Machine-learning estimates, not calculations

* film of hexagonal magnesium (10-10) on cubic aluminum phosphide (110): ML-estimated r2SCAN+rVV10 (remark: this method failed a lab check: work of separation) W_sep 1.3 J/m^2
* film of tetragonal lanthanum copper oxysulfide (101) on orthorhombic germanium selenide (100): ML-estimated r2SCAN+rVV10 W_sep 0.7 J/m^2
* R-3m CaCN2(11-20) on Fm-3m LiBr(110): ML-estimated r2SCAN+rVV10 W_sep 0.5 J/m^2
* film of hexagonal nickel antimonide (10-11) on cubic lutetium monosulfide (100): ML-estimated r2SCAN+rVV10 W_sep 2.1 J/m^2
* film of tetragonal Y2BiO2 (001) on rhombohedral sodium bifluoride (01-12): ML-estimated r2SCAN+rVV10 (remark: this method failed a lab check: work of separation) W_sep 1.2 J/m^2
* film of tetragonal ditantalum silicide (101) on hexagonal molybdenum disulfide (0001): ML-estimated r2SCAN+rVV10 (remark: this method failed a lab check: work of separation) W_sep 1.1 J/m^2
* film of antifluorite potassium sulfide (110) on cubic lithium selenide (110): ML-estimated r2SCAN+rVV10 W_sep 0.6 J/m^2
* P63/m Nb3S4(10-10) on P4/mbm Ta3B2(100): ML-estimated r2SCAN+rVV10 W_sep 3.5 J/m^2
* film of fcc thorium (100) on tetragonal tungsten monoboride (001): ML-estimated r2SCAN+rVV10 W_sep 3.7 J/m^2
* film of monoclinic lutetium tantalate (010) on hexagonal zinc oxide (10-10): ML-estimated r2SCAN+rVV10 W_sep 1.3 J/m^2
* film of tetragonal cobalt distannide (110) on fcc copper (111): ML-estimated r2SCAN+rVV10 W_sep 2.1 J/m^2
* film of monoclinic tantalum trisulfide (10-2) on cubic MgSe2 (100): ML-estimated r2SCAN+rVV10 (remark: this method failed a lab check: work of separation) W_sep 0.2 J/m^2
* film of scheelite-type zirconium germanate (001) on cubic potassium hexachlorostannate (100): ML-estimated r2SCAN+rVV10 W_sep 0.4 J/m^2
* I4/m Ti4O5(101) on P-3m1 Ag2F(01-11): ML-estimated r2SCAN+rVV10 W_sep 3.5 J/m^2
* film of fcc palladium (110) on tetragonal germanium dioxide (110): ML-estimated r2SCAN+rVV10 (remark: this method failed a lab check: work of separation) W_sep 1.4 J/m^2
* film of cubic hafnium dodecaboride (100) on tetragonal titanium trialuminide (112): ML-estimated r2SCAN+rVV10 W_sep 3.9 J/m^2